Output of a DFT surrogate for possibly hypothetical materials (not calculations)

formula; space group; case; theory; remark; result
silicon sodium germanium aluminum oxide glass (Na/(Si+Na+Ge+Al) = 0.27, Ge/(Si+Na+Ge+Al) = 0.13, Al/(Si+Na+Ge+Al) = 0.06); -; -; ML-r²SCAN with HSE06's shift; "a learned potential made the glass; this method failed a lab check"; estimated Tauc gap energy ET 5.50 eV
Cr15BP2Ru3Pt6Rh18; Pm; -; ML-DFT-PBEsol; -; resistivity ρ at 300 K 65 μΩ·cm
WIn2O6; P42/mnm; (111) face, from the bulk band edges; ML-DFT-r2SCAN; -; E_vac − E_VBM 7.33 eV
Sn2Yb; P63/mmc; -; ML-r²SCAN+rVV10; -; modulus of elasticity in shear 24.8 GPa
Nb; Im-3m; dilute F solute; ML-DFT-r2SCAN; -; enthalpy of dissolution of the solute from its elemental form -1.76 eV
BaNaF4; P21/c; -; ML-r²SCAN+U; without LO-TO splitting; ω_max(Γ) 419 cm^-1
Ni3As2O8; R-3m; -; ML-DFT-r2SCAN; -; static dielectric constant κ 8.6
CaK2Si6H12O12; P-1; -; ML-r²SCAN+D4; without LO-TO splitting; ω_max(Γ) 3375 cm^-1
interface of GaAsSb (87.5% Sb) with Al0.5625Ga0.4375As0.5Sb0.5, (001) orientation, at the in-plane lattice constant of InP; -; -; ML-HSE06+SOC; this method failed a lab check; valence band offset ΔEv (positive if lower in the second layer) 0.64 eV
AlGa2InSb4; P-42m; -; ML-HSE06+D3; -; ΔEf -0.17 eV atom⁻¹
CoRb3O3; P2; -; ML-r²SCAN+U; -; B0 30.8 GPa
Fm-3m NaCl (100) on top of Pbcn Mo2C (010); -; -; ML-r²SCAN+rVV10; this method failed a lab check; interfacial work of separation 0.94 J/m²
InAl3N4; Cm; (010) surface; ML-DFT-r2SCAN; -; E_vac − E_VBM 5.49 eV
Ca2H3Br; P-3m1; -; ML-r²SCAN and HSE06; -; static dielectric constant κ 12.5
NpP2IO8; P-1; -; ML-DFT-r2SCAN; -; estimated band gap Eg 0.55 eV
C11H8FN3O; P21; -; ML-DFT-r2SCAN; -; clamped-ion permittivity ε∞ computed with the r2SCAN functional 2.95
WCaBa2O6; R-3; -; ML-DFT-r2SCAN; -; estimated band gap Eg 3.37 eV
Sc4Cs2O7; P21/c; temp. 300 K; ML-DFT-r2SCAN; -; isotopically pure κph 3.5 W m⁻¹ K⁻¹
amorphous Zr55Cu29Si16 oxide; -; -; ML-r²SCAN+rVV10; a learned potential made the glass; Young's modulus 111 GPa
Ti2AlLiO6; R3; -; ML-DFT-r2SCAN; -; modulus of elasticity in shear 94 GPa
S-Ga-As-Si-Sb glass (23 at.% Ga, 21 at.% As, 4 at.% Si and 4 at.% Sb, balance S); -; -; an ML model of a learned potential; -; mass density 3.51 g cm⁻³
BaGeSiSe4; P21/m; Se vacancy defect; ML-DD-RSH-CAM; further charges may be stable; (-1/0) level relative to the valence band maximum 2.51 eV
Pbca PdS2 (001)/R-3m NaYS2 (10-14) heterojunction; -; -; ML-r²SCAN+rVV10 with HSE06 band edges; -; valence band offset ΔEv (positive if lower in the substrate) 0.64 eV
Zr in the Ru matrix (T = 800 K); -; -; ML-DFT-r2SCAN; -; Gibbs energy of GB segregation -0.61 eV
IrCoSr2O6; P-1; -; ML-r²SCAN+U and HSE06; -; static dielectric constant κ 21.3
K2PtCl6; Fm-3m; (110) surface, from the bulk band edges; ML-DFT-HSE06; -; E_vac − E_VBM 8.16 eV
FePS; P21/c; substitutional Ag impurity at the S site; ML-DFT-HSE06; further charges may be stable; (0/+1) level relative to the valence band maximum 0.43 eV
InCu5Ba; I-4m2; -; ML-DFT-r2SCAN; -; estimated band gap Eg 0.00 eV
C11H14ClNO3S; P-1; -; ML-r²SCAN+rVV10; -; ΔEf -0.25 eV atom⁻¹
single-layer HfS2 on an IrO2 (110) electrode; -; -; ML-r²SCAN+rVV10; -; ideal work of separation (unrelaxed) 0.35 J/m²
CaLa5S8; I-4; -; ML-DFT-r2SCAN; -; ωp 1.49 eV
IrGe; Pnma; -; ML-DFT-r2SCAN; -; αV/3 at 300 K 8.8 ppm/°C